Estimates for ideal, clean interfaces

With surrogate r²SCAN+rVV10, we obtain for PdCu₃(100) (Pm3̄m) on top of Mo₂B(101) (I4/mcm) an ideal work of separation of 3.93 J/m2.
With surrogate r²SCAN+rVV10, we obtain for PtSi(100) (Pnma) on top of MoTe₂(0001) (P6₃/mmc) (remark: this method failed a lab check: work of separation) an ideal work of separation of 0.63 J/m2.
Calculations on WSi₂(001) (I4/mmm) on top of CoSi(110) (P2₁3) with surrogate r²SCAN+rVV10 yield an ideal work of separation of 3.06 J/m2.
Calculations on Cu(001) on NbB(010) (CrB structure) with surrogate r²SCAN+rVV10 (remark: this method has passed no lab check, and failed one on pairs that react) yield an ideal work of separation of 3.61 J/m2.
Calculations on Bi₄Se₃(0001) (R3̄m) on top of FeRh(110) (Pm3̄m) with surrogate r²SCAN+rVV10 yield an ideal work of separation of 1.85 J/m2.
With surrogate r²SCAN+rVV10, we obtain for Ag(110) (Fm3̄m) on top of AgBr(110) (Fm3̄m) (remark: this method failed a lab check: work of separation) an ideal work of separation of 1.41 J/m2.
Calculations on R32 Ni3Se2(10-11) on P63/mmc Zr(10-10) with surrogate r²SCAN+rVV10 yield an ideal work of separation of 3.15 J/m2.
With surrogate r²SCAN+rVV10, we obtain for P63/mmc TiSe(10-10) on Fd-3m LiGa(100) an ideal work of separation of 1.13 J/m2.
Calculations on Fm-3m NiO(100) on Fm-3m SrS(100) with surrogate r²SCAN+rVV10 yield an ideal work of separation of 0.68 J/m2.
Calculations on TiAl(101) deposited on Ta₂Si(112) with surrogate r²SCAN+rVV10 (remark: this method has passed no lab check, and failed one on pairs that react) yield an ideal work of separation of 3.69 J/m2.
With surrogate r²SCAN+rVV10, we obtain for Cu(100) (Fm3̄m) on top of NiB(010) (Cmcm) an ideal work of separation of 3.05 J/m2.
Calculations on TaN(100) (Fm3̄m) on top of VTc(110) (Pm3̄m) with surrogate r²SCAN+rVV10 yield an ideal work of separation of 3.88 J/m2.
Calculations on Xe(110) (Fm3̄m) on top of InS(010) (Pnnm) with surrogate r²SCAN+rVV10 yield an ideal work of separation of 0.16 J/m2.
With surrogate r²SCAN+rVV10, we obtain for ThSiO₄(110) (I4₁/amd) on top of Bi₂MgO₆(100) (P4₂/mnm) an ideal work of separation of 2.13 J/m2.
With surrogate r²SCAN+rVV10, we obtain for KLaTe₂(112̄0) (R3̄m) on top of BiOBr(001) (P4/nmm) an ideal work of separation of 0.29 J/m2.
With surrogate r²SCAN+rVV10, we obtain for NbN(100) (Fm3̄m) on top of BaF₂(111) (Fm3̄m) (remark: this method failed a lab check: work of separation) an ideal work of separation of 0.78 J/m2.
Calculations on P21/c As2Se3(010) on Fm-3m GeTe(110) with surrogate r²SCAN+rVV10 yield an ideal work of separation of 0.38 J/m2.
With surrogate r²SCAN+rVV10, we obtain for Mg₂NF(101) (I4₁/amd) on top of Sr₃BiN(100) (Pm3̄m) an ideal work of separation of 0.81 J/m2.
Calculations on P-6m2 NbN(10-11) on R-3m RbSmSe2(0001) with surrogate r²SCAN+rVV10 (remark: this method failed a lab check: work of separation) yield an ideal work of separation of 0.4 J/m2.
With surrogate r²SCAN+rVV10, we obtain for Mo₃Ge(100) (Pm3̄n) on top of ZnP₂(001) (P4₃2₁2) (remark: this method failed a lab check: work of separation) an ideal work of separation of 2.71 J/m2.
With surrogate r²SCAN+rVV10, we obtain for Cu₃VSe₄(110) (P4̄3m) on top of WS₂(0001) (P6₃/mmc) an ideal work of separation of 0.43 J/m2.
Calculations on K₂S(110) (Fm3̄m) on top of AlF₃(011̄2) (R3̄c) with surrogate r²SCAN+rVV10 yield an ideal work of separation of 0.43 J/m2.
With surrogate r²SCAN+rVV10, we obtain for Ni(100) (Fm3̄m) on top of Pb(100) (Fm3̄m) an ideal work of separation of 2.66 J/m2.
Calculations on ScSi(010) (Cmcm) on top of HgPo(100) (Fm3̄m) with surrogate r²SCAN+rVV10 yield an ideal work of separation of 1.66 J/m2.
Calculations on C2/c Cu6Sn5(100) on Fm-3m NaBr(110) with surrogate r²SCAN+rVV10 (remark: this method failed a lab check: work of separation) yield an ideal work of separation of 0.43 J/m2.
With surrogate r²SCAN+rVV10, we obtain for I41/amd TiO2(101) on P2/c YTaO4(001) an ideal work of separation of 1.29 J/m2.
With surrogate r²SCAN+rVV10, we obtain for Pd₃P₂S₈(0001) (P3̄m1) on top of MgAl₂C₂(0001) (P3̄m1) an ideal work of separation of 0.43 J/m2.
With surrogate r²SCAN+rVV10, we obtain for Al₄CO₄(110) (Cmc2₁) on top of BeO(101̄0) (P6₃mc) an ideal work of separation of 1.43 J/m2.
Calculations on ScB₂(0001) (P6/mmm) on top of Ir₃Si(101) (I4/mcm) with surrogate r²SCAN+rVV10 yield an ideal work of separation of 5.43 J/m2.
Calculations on CuPd(110) deposited on SrMoO₃(110) with surrogate r²SCAN+rVV10 (remark: this method has passed no lab check, and failed one on pairs that react) yield an ideal work of separation of 1.67 J/m2.
With surrogate r²SCAN+rVV10, we obtain for P4/mcc NbTe4(100) on Fm-3m TbTe(100) an ideal work of separation of 0.85 J/m2.
With surrogate r²SCAN+rVV10, we obtain for Hf₃Te₂(001) (I4/mmm) on top of Bi₂Te₂Se(0001) (R3̄m) (remark: this method failed a lab check: work of separation) an ideal work of separation of 0.32 J/m2.